Rough figures, taken from calculations and perturbed at random.

In the approximate HSE06 hybrid DFT description of the complex formed by germanium replacing zirconium and strontium replacing zirconium in monoclinic ZrO₂, the E_bind (energy released on pairing) for Ge_{Zr}′′ + Sr_{Zr}′′ ⇌ (Ge_{Zr}–Sr_{Zr})′′′′ is about -0.6 eV.
The E_bind (energy released on pairing) for C_{O}•• + Sr_{Hf}′′ ⇌ (C_{O}–Sr_{Hf})× for the complex formed by carbon replacing oxygen and strontium replacing hafnium in o-HfO₂ (Pca2₁), according to approximate HSE06 hybrid DFT, is 1.6 eV.
For Li on Ga's site next to P on N's site in wurtzite GaN (P63mc) (remark: Li_Ga–P_N can rearrange into a lower defect), the E_bind (energy released on pairing) for Li_{Ga}′′ + P_{N}× ⇌ (Li_{Ga}–P_{N})′′ at the approximate HSE06 hybrid DFT level of theory is 0.4 eV.
For the E_bind (energy released on pairing) for Fermi level at the host's own trapped hole's level for the complex formed by nitrogen replacing oxygen and silicon replacing zirconium in monoclinic ZrO₂ (remark: the host may rearrange around N_O–Si_Zr(+7); N_O–Si_Zr(+7) may not be converged), the approximate HSE06 hybrid DFT value is 1.74 eV.
The E_bind (energy released on pairing) for B_{Mg}• + v_{Mg}• ⇌ (B_{Mg}–v_{Mg})•• for the complex formed by boron replacing magnesium and a missing magnesium atom in MgO, according to approximate r2SCAN meta-GGA, is 0.79 eV.
With the approximate HSE06 hybrid DFT functional, the E_bind (energy released on pairing) for Y_{Zr}′ + v_{O}•• ⇌ (Y_{Zr}–v_{O})• for the complex formed by yttrium replacing zirconium and a missing oxygen atom in zircon (ZrSiO₄) works out to about 0.6 eV.
With exchange and correlation described by approximate HSE06 hybrid DFT, the E_bind (energy released on pairing) for Fermi level at the valence band maximum for the complex formed by indium replacing tin and sodium replacing tin in α-SnO (P4/nmm) is -0.03 eV.
Approximate HSE06 hybrid DFT predicts the E_bind (energy released on pairing) for In_{Hf}′ + Sr_{Hf}× ⇌ (In_{Hf}–Sr_{Hf})′ for In on Hf's site next to Sr on Hf's site in monoclinic HfO2 (P21/c) (remark: the host may rearrange around In_Hf–Sr_Hf(-1); the host may rearrange around Sr_Hf(0)) to be 1.22 eV.
If approximate r2SCAN meta-GGA is used for the complex formed by nitrogen replacing carbon and oxygen replacing carbon in 3C-SiC, the resulting E_bind (energy released on pairing) for N_{C}• + O_{C}× ⇌ (N_{C}–O_{C})• is about 0.11 eV.
